{"formula": "Al2AuSn", "sg": "No. 123", "xc": "ML-r2SCAN meta-GGA", "Fermi-level density of states [per eV per atom]": 0.34}